Calculated results with some random noise added

formula & space group & case & theory & remark & result \\
\hline
BN & F-43m & C on N's site next to a vacancy of B & approximate HSE06 & C_N–v_B(-3) may not be converged; C_N–v_B can rearrange into a lower defect; v_B(-3) may not be converged & binding energy evaluated at the conduction band's bottom -3.15 eV \\
silicon & - & -1 state of As on interstitial sites & approximate r2SCAN & - & long-range migration barrier (in all three dimensions) 0.92 eV \\
alpha-Al2O3 & R-3c & oxygen vacancy & approximate HSE06 & - & +1/0 level relative to the VBM 3.88 eV \\
monoclinic HfO2 & P21/c & Sr on the Hf sublattice in the first coordination shell of substitutional La on the Hf site & approximate HSE06 & - & defect-pair binding energy for La_Hf(-1) + Sr_Hf(-2) → La_Hf–Sr_Hf(-3) -0.12 eV \\